{"compound": "BaYAuS3 (barium yttrium gold sulfide)", "space_group": "No. 63", "method": "ML-r2SCAN+rVV10", "bulk modulus K [GPa]": 60}
{"compound": "Mg5In3SO8", "space_group": "No. 14", "method": "ML-DFT (r2SCAN)", "bulk modulus K [GPa]": 126}
{"compound": "MnFe5Si2 (manganese iron silicide)", "space_group": "No. 123", "method": "ML-DFT (r2SCAN)", "bulk modulus K [GPa]": 173}
{"compound": "Lu2Zn3Cr6Bi6O24", "space_group": "C2/c", "method": "ML-r2SCAN+U", "bulk modulus K [GPa]": 141}
{"compound": "Er2Fe2Ni15 intermetallic", "space_group": "No. 166", "method": "ML-DFT (r2SCAN)", "bulk modulus K [GPa]": 176}
{"compound": "CaNi6Si4 (calcium nickel silicide)", "space_group": "No. 187", "method": "ML-DFT (r2SCAN)", "bulk modulus K [GPa]": 172}
{"compound": "Ho2Mn2CoIrSi2", "space_group": "No. 115", "method": "ML-DFT (r2SCAN)", "bulk modulus K [GPa]": 116}
{"compound": "C4H12N2CoO6S2", "space_group": "No. 14", "method": "ML-r2SCAN+rVV10", "bulk modulus K [GPa]": 26}
{"compound": "Na2LiGaAs2 (sodium lithium gallium arsenide)", "space_group": "No. 64", "method": "ML-DFT (r2SCAN)", "bulk modulus K [GPa]": 38}
{"compound": "Tb2Fe2NiSi5", "space_group": "Ibam", "method": "ML-DFT (r2SCAN)", "bulk modulus K [GPa]": 132}
{"compound": "CaGe(BO3)2", "space_group": "R-3", "method": "ML-DFT (r2SCAN)", "bulk modulus K [GPa]": 143}
{"compound": "Sr3GaAs3 (strontium gallium arsenide)", "space_group": "No. 64", "method": "ML-r2SCAN+rVV10", "bulk modulus K [GPa]": 47}